Estimates, from a fitted model

For each compound: ML-estimated highest Γ-point phonon frequency [meV]; ML-estimated characteristic Debye temperature [kelvin]; ML-estimated heat conductivity [W/(m K)]; ML-estimated shear modulus G [GPa]
NiH4C3N2F3 396, 350, 2.49, 13.3
CrH18AuC12 398, 270, 2.33, 6.6
Cd3Gd 18.2, 190, 24.6, 25.0
Os2PbO6 89.1, 300, 5.4, 56
AgBiSm (P6_3mc, hexagonal) 18.9, 190, 1.25, 31.8
As5CdIn4PSi 53.0, 250, 2.52, 30.0
AgAs2CdYb 25.1, 210, 1.52, 29.6
Hf0.69Zr0.31SiO4 128, 630, 9.5, 108
AgFe2K 36.2, 200, 11.9, 17.0
AlNb2P2 55.9, 470, 12.0, 90
AlVO4 126, 640, 4.45, 68
Ba2IrMnO6 84.9, 330, 1.96, 49.3
Ca3Mn0.85NiPb0.15O6 80.9, 500, 2.00, 72
iodine(III) fluoride 74.5, 170, 1.14, 8.9
Mg2FeF6 68.3, 560, 4.08, 47.6
O9Si3SrTi 137, 600, 2.73, 61